ordered InAs0.5P0.5 (P-4m2), Kr_i defect by an ML model of the study of a defect (r2SCAN, against HSE06's band edges) (remark: further charges may be stable) -> defect formation energy at mid-gap under the most favorable growth conditions 2.9 eV